Estimated by a model fitted to DFT

When rhodium (111)/Ca-terminated orthorhombic perovskite-structured calcium zirconate (010) is calculated with ML-predicted r²SCAN+rVV10 (remark: this method failed a lab check: a work of adhesion's change between two substrates), the work of separation (WoS) is 1.36 J m⁻². We ran ML-predicted r²SCAN+rVV10 on Pm-3m Ni3Ge(111) on I-42d ZnSnAs2(110) (remark: this method failed a lab check: work of separation) and found that its work of interfacial separation is 1.85 J m⁻². When a film of cubic vanadium dihydride (111) on hexagonal osmium (0001) is calculated with ML-predicted r²SCAN+rVV10, the work of interfacial separation is 4.15 J m⁻². When a film of cubic palladium diarsenide (100) on hexagonal Pt₂B (0001) is calculated with ML-predicted r²SCAN+rVV10, the work of interfacial separation is 2.6 J m⁻². We ran ML-predicted r²SCAN+rVV10 on a film of hexagonal tantalum disulfide (0001) on cubic calcium sulfide (100) (remark: this method failed a lab check: work of separation) and found that its work of interfacial separation is 0.42 J m⁻². We ran ML-predicted r²SCAN+rVV10 on a film of rhombohedral KDyS₂ (101̄4) on orthorhombic barium magnesium fluoride (010) and found that its work of interfacial separation is 0.74 J m⁻². When Pm-3m LaPd3(100) on I4/mmm In(110) is calculated with ML-predicted r²SCAN+rVV10, the work of interfacial separation is 2.95 J m⁻². When Pnma Nb2C(201) on Pm-3m SrMg(111) is calculated with ML-predicted r²SCAN+rVV10, the work of interfacial separation is 2.59 J m⁻². We ran ML-predicted r²SCAN+rVV10 on a film of cubic gallium phosphide (100) on rhombohedral La₄Ti₃O₁₂ (101̄4) and found that its work of interfacial separation is 1.34 J m⁻². We ran ML-predicted r²SCAN+rVV10 on a film of hexagonal vanadium aluminum carbide (0001) on hexagonal Ta₅N₆ (0001) and found that its work of interfacial separation is 2.76 J m⁻². When a film of cubic lanthanum tristannide (100) on rhombohedral yttrium oxyfluoride (0001) is calculated with ML-predicted r²SCAN+rVV10 (remark: this method failed a lab check: work of separation), the work of interfacial separation is 0.64 J m⁻². We ran ML-predicted r²SCAN+rVV10 on Pm-3m PrHg(110) on P6/mmm VB2(10-12) and found that its work of interfacial separation is 2.65 J m⁻². We ran ML-predicted r²SCAN+rVV10 on a film of cubic titanium carbide (100) on orthorhombic zinc orthostannate (001) [spinel (100)] (remark: this method failed a lab check: work of separation) and found that its work of interfacial separation is 2.49 J m⁻². When a film of trigonal titanium diselenide (0001) on cubic lithium sulfide (111) is calculated with ML-predicted r²SCAN+rVV10 (remark: this method failed a lab check: work of separation), the work of interfacial separation is 0.36 J m⁻². We ran ML-predicted r²SCAN+rVV10 on a film of cubic titanium carbide (100) on cubic thorium (111) and found that its work of interfacial separation is 2.86 J m⁻². When a film of trigonal V₆C₅ (0001) on rhombohedral gallium oxide (0001) is calculated with ML-predicted r²SCAN+rVV10 (remark: this method failed a lab check: work of separation), the work of interfacial separation is 1.73 J m⁻².